Rough figures, taken from calculations and perturbed at random

Formula; System; Method; Binding energy associated with Lu_Hf(0) + Sn_Hf(0) → Lu_Hf–Sn_Hf(0) [eV]
monoclinic HfO2; Lu_Hf-Sn_Hf complex; approximate HSE06; 0.12